Estimates, from a fitted model

Columns: ML-estimated electrical resistivity [μΩ cm]; ML-estimated bulk modulus K [gigapascals]; ML-estimated average atomic volume [Å³/atom]
intermetallic Ni2Ti: 79 180 12.41
Ca3Sn13Pt4: 48.2 78 23.5
VCrAsO: 1126 120 13.04
intermetallic Tl2Ir3: 158 160 18.02
intermetallic SrZn2Pd2: 12.8 77 19.85
LuNi2B2Ir: 64 220 11.58
CoTe1.67S0.1: 121 80 20.9
LaCoSe: 203 78 21.3
intermetallic ErHg4: 37.6 67 22.6
Y(TiSi)2: 59 110 17.97
EuAu6: 12.0 110 19.70
intermetallic La4Al21Co10: 43.9 110 16.24
InW4P8 (indium tungsten phosphide): 147 180 15.72
intermetallic Ca5MnSn3: 165 44 28.7
AlRu2C (aluminum ruthenium carbide): 28.6 250 11.74
ScC2 (scandium carbide) (C2/c, monoclinic): 23.9 120 11.45
intermetallic YInPd2: 29.6 110 19.04
DyFe2P2 (dysprosium iron phosphide) (I4/mmm, tetragonal): 93 110 14.22
Ge0.05PdRh0.95O2: 17.3 200 11.82
Ba2LiGe3 (barium lithium germanide): 155 39 27.7
ErB2Pt2C: 95 220 12.63
PrIr2Si2 (praseodymium iridium silicide): 46.8 160 16.84
intermetallic Ca3Fe4V13: 84 120 15.78
SrCu2P2: 48.4 80 17.07